- Sr7Mn4O13 (P21/c): ML-r2SCAN+U and HSE06 static relative permittivity 14.2
- Y3ScTi6In2O5 (P4/nmm): ML-r²SCAN unscreened plasma frequency 2.31 eV
- Mo(111) contact to monolayer InSe: ML-r2SCAN+rVV10 unrelaxed work of adhesion 4.24 J m⁻²
- KNiMoPdCl6F4 (R-3), single Ni ↔ Pd site swap, charge: 0: ML-r2SCAN+U E_f (close antisite pair) 0.47 eV
- C-Si-H glass (34 at.% Si and 31 at.% H, balance C, ρ = 1.849 g/cm³): ML-r2SCAN+rVV10 (remark: a learned potential made the glass) elastic modulus (E) 99 GPa
- Ti3C2Cl2 contact to monolayer WSe2: ML-r2SCAN+rVV10 with HSE06 band edges (remark: this method failed a lab check) n-type Schottky barrier height 1.14 eV
- LiGa2TaN4 (P21): ML-r²SCAN ΔHf -0.86 eV/atom
- Mo alloyed with O (T = 550 K): ML-r²SCAN intergranular segregation free energy -2.69 eV
- In0.25Al0.125Ga0.625N/Mg0.125Cd0.1875Zn0.6875O on ZnO(0001): ML-HSE06 + spin-orbit coupling (remark: this method failed a lab check) conduction band offset of the second layer with respect to the first layer -0.14 eV
- amorphous Si77Mo12Mg11 oxynitride with 6% N: ML-HSE06 (remark: a learned potential made the glass) predicted bandgap energy with band tails included 3.88 eV
- Zr(SeO3)2 (R-3), (0001) surface: ML-r2SCAN+rVV10 IP 6.24 eV
- YTaO4 (C2/c), substitutional magnesium impurity at the yttrium site, in the growth limit that most favours this defect: ML-r2SCAN with HSE06 band edges (remark: further charges may be stable) formation energy with the Fermi level at midgap 0.56 eV